Rough figures, taken from calculations and perturbed at random.

[approximate r2SCAN with HSE06 band edges] The hole injection barrier for cadmium selenide (000-1) contacted by scandium monosilicide (remark: this method failed a lab check: a barrier's change between two contacts on one III–V crystal; this method failed a lab check: a barrier's change between two nitrides or other such compounds on Si or Ge) is about 1.60 eV.
In this work, the E(impurity at interface) − E(impurity in bulk Si) for substitutional As on Ge or Si sites at the Si<sub>0.5</sub>Ge<sub>0.5</sub>/Si(111) interface (1.95×10¹⁴ cm⁻²) (remark: the alloy is an ordered stand-in) at the approximate hybrid DFT (HSE06) level is about -0.02 eV.
Q: What is the approximate r2SCAN+rVV10 with HSE06 band edges valence band offset (bottom layer relative to the top layer) for a bilayer with molybdenum ditelluride on top of gallium(II) sulfide (remark: this method failed a lab check: barrier for holes)? A: -1.98 eV.
The approximate DFT (r2SCAN) prediction for the solute-vacancy binding energy (positive when binding is favorable) of diffusion of Ti-site Zr via Ti vacancies in Ti (P6<sub>3</sub>/mmc, no. 194, hcp) is about 0.2 eV.
